Neural-network predictions for real and hypothetical materials (not calculations).

ML-HSE06+SOC gives the interface of GaAs₁₋ₓPₓ (x = 0.3125) with InₓAl₁₋ₓP (x = 0.3125), pseudomorphic on GaAs(110) (remark: this method failed a lab check) a CBO (In₀.₃₁₂₅Al₀.₆₈₇₅P relative to GaAs₀.₆₈₇₅P₀.₃₁₂₅) of -0.05 eV.